Approximate values: calculated results with some random noise added.

We report the approximate PBE0 donor level (1+/0) above Ev for Al(Hf) in monoclinic hafnia (remark: the host may rearrange around Al_Hf(+1)) as about 1.30 eV.
The grain boundary segregation energy per defect obtained with approximate r2SCAN (VASP, on a learned potential's structure, coarse mesh) for a Σ27(115) Ir GB with Si_i in cavity 1 is about -1.0 eV.
Method: approximate r2SCAN; property: energy of segregation to the interface from within AlN; structure: Mg in place of Al or Ga at the interface of AlN on GaN(0001) (2.85×10¹⁴ per cm²); value: -0.23 eV.
Based on approximate HSE06, the partition energy in Si0.5Ge0.5 relative to Ge for Ga substituting for Ge or Si at the interface between Si0.5Ge0.5 and the Ge(001) substrate (1.55×10¹⁴ per cm²) (remark: the alloy is an ordered stand-in) is estimated at 0.22 eV.
The entry for Al- or In-site Mg at the In0.5Al0.5As-on-InP(001) interface (1.43×10¹⁴ per cm²) records the approximate HSE06 energy of segregation to the interface from within In0.5Al0.5As as 0.1 eV.
We consider the (V(Sn)–In(Sn)) defect complex in alpha-tin monoxide (P4/nmm), for which the approximate HSE06 metastable double acceptor level (1-/2-) below Ec is about 0.28 eV.
Within approximate HSE06, the metastable double acceptor level (1-/2-) below Ec for the (O(i)–Ti(Si)) defect complex in 4H-silicon carbide comes to 0.85 eV.
At the approximate r2SCAN level, the interstitial site energy in the bulk-like region of Si0.75Ge0.25, referenced to the main interfacial site for Cu as an interstitial at the interface of Si0.75Ge0.25 on Si(110) (1.19×10¹⁴ per cm²) (remark: the alloy is an ordered stand-in) is about 0.1 eV.
Q: What is the approximate HSE06 + spin-orbit coupling ΔEv (GaAs0.75Sb0.25 relative to AlAs) for the GaAsSb (Sb fraction 0.25)/AlAs interface on GaAs0.75Sb0.25(001)? A: about 0.8 eV.
